Estimates for ideal, clean interfaces

When a film of hexagonal Be(101̄0) on delafossite PtCoO₂(0001) is calculated with surrogate r²SCAN+rVV10, the work of separation is 6.19 J/m².
When I4/mmm Pt2Si(101) on Pm-3m HfRu(111) is calculated with surrogate r²SCAN+rVV10, the work of separation is 3.91 J/m².